Values estimated by a neural network for possibly hypothetical materials:

formula & symmetry & functional & result \\
\hline
Lu2(SeO3)3 & Pnma & ML-r²SCAN & electronic permittivity 3.34 \\
GdFe3O6 & P-1 & ML-r2SCAN+U and HSE06 & electronic permittivity 4.88 \\
PdNaCsAs2 & Cmcm & ML-r²SCAN & electronic permittivity by r2SCAN 8.8 \\
W6Zr4La4O33 & P1 & ML-r²SCAN & electronic permittivity 4.25 \\